| Formula | Symmetry | System | Functional | Remark | Result |
|---|---|---|---|---|---|
| CsGaGeO4 | P63 | (10-10) surface, from the bulk band edges | ML-HSE06 hybrid DFT | - | ionization energy 7.6 eV |
| Bi2 Se4 Zn1 | C2/m, no. 12 | - | ML-r²SCAN+rVV10 | without LO-TO splitting | highest zone-center phonon 210 cm⁻¹ |
| InGaAs (In content 56.25%)/In0.25Al0.75As0.25Sb0.75 heterostructure (substrate: InP(001)) | - | - | ML-HSE06 + SOC | this method failed a lab check | hole barrier from the first layer into the second -0.4 eV |
| I1 La1 N1 | C2/m, no. 12 | - | ML-HSE06 hybrid DFT | - | estimated band gap 1.3 eV |
| Ge15 O56 Sc16 V1 | R-3m, no. 166 | (01-12) slab | ML-r2SCAN meta-GGA | - | ionization energy 5.2 eV |
| O23 P6 Pb1 Sb2 Sr1 | P3, no. 143 | - | ML-r²SCAN+rVV10 | - | formation energy -2.2 eV per atom |
| bilayer Ca3Au2O5Br2 | - | - | ML-r²SCAN+rVV10 | this method failed a lab check | work of separation 0.31 J/m² |
| I4/mcm Ni2B(101) contact on Fm-3m BaSe(100) | - | - | ML-r²SCAN+rVV10 with HSE06 band edges | this method failed a lab check | electron barrier 0.8 eV |
| Ge1 La2 Si1 | Pmc21, no. 26 | - | ML-r2SCAN meta-GGA | - | estimated band gap 0.0 eV |
| fcc palladium | - | dilute Sn dopant | ML-r2SCAN meta-GGA | - | heat of solution from its element -2.0 eV |
| Sr2CoHfPd6 | P4/mmm | - | ML-r²SCAN+U | - | estimated band gap 0.0 eV |
| amorphous Y75La12Hf9Si4 oxide | - | - | ML-r²SCAN+rVV10 | a learned potential made the glass | formation energy -3.8 eV/atom |
| Co-P-Al glass (25 at.% P and 15 at.% Al, balance Co) | - | - | ML-r2SCAN meta-GGA | a learned potential made the glass | density 6.9 g/cm³ |
| Pm-3m LaPb3(100) contact on C2/c LuNbO4(010) | - | - | ML-r²SCAN+rVV10 with HSE06 band edges | this method failed a lab check | electron barrier 0.5 eV |
| C1 N4 Sn1 Zn2 | Pmn21, no. 31 | - | ML-r²SCAN+rVV10 | - | shear modulus 55 GPa |
| Ge2 Nb1 Rh3 Ru2 Sn1 Ta3 | P4/nmm, no. 129 | - | ML-r2SCAN meta-GGA | - | bulk modulus 219 GPa |
| monolayer MoSi2N4 on Rh(100) | - | - | ML-r²SCAN+rVV10 | - | unrelaxed work of separation 0.6 J/m² |
| Hg3 O7 Ti2 | Cmc21, no. 36 | (100) slab | an ML model of the study of adsorption in HSE06 (starting from r²SCAN's structures) | - | adsorption energy of F by HSE06 1.7 eV |
| Hf(0001) on MgO(001) (rock salt structure) | - | - | ML-r²SCAN+rVV10 with HSE06 band edges | - | electron barrier 2.4 eV |
| Ca2 Cu1 Ga2 V2 | R-3, no. 148 | - | ML-r2SCAN meta-GGA | - | estimated band gap 0.0 eV |
| O24 P6 Sb1 V3 | R3, no. 146 | - | ML-HSE06 hybrid DFT | - | estimated band gap 2.4 eV |
| C26H18Cl6N2O2 | P-1 | - | ML-r2SCAN meta-GGA | without LO-TO splitting | highest zone-center phonon 3153 cm⁻¹ |
| Cd3 Hg1 Te4 | P-43m, no. 215 | Hg vacancy (V_Hg) | ML-HSE06 hybrid DFT | further charges may be stable | transition level above valence band (0/-1) 0.3 eV |
| amorphous SiTiON (29.4 at.% Si, 6.4 at.% Ti, 49.4 at.% O and 14.8 at.% N) | - | - | ML-r2SCAN meta-GGA | a learned potential made the glass | estimated gap with tail states 2.1 eV |
| MgSeO4 | Pnma | - | ML-GW (G₀W₀@r²SCAN) | - | estimated band gap 7.2 eV |
| Cu1 Ir1 O6 Sr3 | R-3c, no. 167 | (11-20) slab, from the bulk band edges | ML-r2SCAN meta-GGA | - | ionization energy 2.5 eV |
| La16Al15O48S | P-1 | (121) surface | ML-r²SCAN+U | - | surface energy 1.4 J/m² |
| β-AlIn0.25Ga0.75O3/β-Ga2O3 on β-Al0.5In0.25Ga1.25O3(−201) | - | - | an ML model of a dielectric-dependent hybrid + SOC | this method failed a lab check | hole barrier from the first layer into the second -0.1 eV |
| B6 Ca7 O18 Zr1 | P42nm, no. 102 | Zn replacing Zr (Zn_Zr) | ML-HSE06 hybrid DFT | further charges may be stable | transition level above valence band (0/-1) 0.9 eV |
| B1 Ga1 Ni3 | P4/mbm, no. 127 | - | ML-r²SCAN, quasi-harmonic to first order | - | mean linear thermal expansion at 300 K by r2SCAN 12 10⁻⁶/K |
| Cmcm Ca3VN3(001) on R-3m RbDyO2(10-11) | - | - | ML-r²SCAN+rVV10 with HSE06 band edges | 4f levels left out | valence offset (film less substrate) 3.1 eV |
| Ba2CaI6 | C2/m | - | ML-r²SCAN+rVV10 | - | formation energy -2.0 eV per atom |